ML-r²SCAN+rVV10 gives BiCd2K4Cl11 (space group P2_1/c) a bulk modulus of 25 GPa.
ML-r²SCAN+U predicts that the (110) surface plane of Ru2ZrLa (space group Fm-3m) has a surface energy of 1.3 J/m2.
ML-HSE06 hybrid DFT predicts that F on O's site in Pb4ZrTi3O12 (space group I4mm) (remark: further charges may be stable) has a transition level above valence band (+1/0) of 2.9 eV.
ML-r2SCAN meta-GGA gives Ru2IrAl9Zr3 (space group P3) an energy of formation of -0.7 eV/atom.
ML-HSE06 hybrid DFT gives an oxygen-site vacancy in Tc2Nb4O17 (space group P321) (remark: further charges may be stable) a transition level above valence band (+1/0) of 3.1 eV.
ML-HSE06+SOC gives the Ge0.875Si0.125/GaSb0.25As0.75 heterojunction grown on GaAs(110) (remark: this method failed a lab check) a hole barrier from the first layer into the second of 0.1 eV.
ML-r²SCAN+rVV10 gives ZrP2Te6 (space group P4_2/m) a hole mass of 0.7 m_e.
ML-r2SCAN meta-GGA predicts that AlZn2Ru16Mg (space group R3m) has a plasma frequency of 3.9 eV.
ML-GW (G0W0@r²SCAN) predicts that CsKAgO4N (space group R3) has an estimated band gap of 3.5 eV.
ML-HSE06 hybrid DFT predicts that Fe2NiTe4 (space group Fd-3m) has an estimated band gap of 0.0 eV.
ML-r²SCAN+rVV10 with HSE06 band edges gives a film of CuPd(110) on wolframite-structured InTaO4(−111) an electron barrier of 2.3 eV.
ML-r2SCAN meta-GGA predicts that SnAl2Te (space group I-42d) has an electronic permittivity by r2SCAN of 11.